Estimates, from a fitted model

For each compound: ML-estimated thermal conductivity κ [W/(m K)]; ML-estimated formation enthalpy [eV atom⁻¹]; ML-estimated Young's modulus [GPa]; ML-estimated Debye temperature [K]; ML-estimated volume per atom [Å³]
NiP2S6 | 5.1 -0.35 39 240 21
Cl18Co2Cs9Nd | 0.55 -2.06 19 151 33
KSbWS4 | 1.07 -0.73 27 175 26
tetragonal In2SiTe (space group I-42d, No. 122) | 3.67 -0.19 56 217 31
YSbSe2O | 1.65 -1.73 70 221 22
InPbTe3 | 0.51 -0.33 37 149 33
BiTiH7 | 4.11 0.12 39 248 11.1
GaP2 | 7.5 -0.36 120 412 18.9
InAsSe3 | 0.86 -0.36 39 184 25
monoclinic Tm2Er2Ho2Si6S21 (space group C2/m, No. 12) | 1.30 -1.49 67 286 23
AlCsI4 | 0.439 -1.22 11 95.2 47
hexagonal CaTa3.1Nb0.9O11 (space group P6322, No. 182) | 2.58 -3.16 160 395 12.9
GeS0.02Se0.98 | 1.70 -0.28 47 221 23
chalcopyrite MgGeP2 | 21.3 -0.41 90 397 22
ScKTe2 | 1.91 -1.44 49 211 32
PdMnP | 6.2 -0.55 130 273 14.5
H4I9Li21O8 | 1.64 -1.68 29 235 18.6
K1.9Rb0.1TiS3 (space group C2/c) | 1.28 -1.54 33 243 27
Cu3TaS3.8Se0.2 | 3.20 -0.71 60 257 20
CoScSb | 4.63 -0.75 150 343 18.1
Bi4SbS2 | 0.63 -0.19 48 158 29
Pb2RbCl5 | 0.472 -1.50 24 147 29
Co2Se3 | 2.59 -0.37 120 322 16.5
Ti0.89Zr0.11O2 | 3.60 -3.31 230 660 10.8